Machine-learning estimates, not calculations

4H-SiC [P63mc], Au in place of one Si atom paired with a Cl_C substitution
functional: ML-HSE06
binding energy (positive if they attract) (Fermi level at the conduction band's bottom): 2.78 eV

monoclinic HfO2 [P21/c], Nb-on-Hf substitution paired with interstitial C at nearest-neighbour distance
functional: ML-predicted HSE06
remark: shallow levels aren't counted
-2/-3 level relative to the VBM: 5.04 eV

elemental silicon-I, pair made of a substitutional Pt atom and a substitutional vanadium atom
functional: ML-HSE06
remark: shallow levels aren't counted
(0/1-) thermodynamic transition level above the valence band edge: 0.78 eV